Estimated by a model fitted to DFT

formula	symmetry	system	theory	migration barrier [eV]
Ge	Fd-3m	Na migration by the vacancy mechanism, diamond-cubic, on Ge's site, paired with a vacancy of Ge, charge +1	ML-predicted DFT-r2SCAN	1.53
TiN	Fm-3m	Li migration by the vacancy mechanism, rock-salt, on N's site, paired with a vacancy of N	ML-DFT-r2SCAN	3.38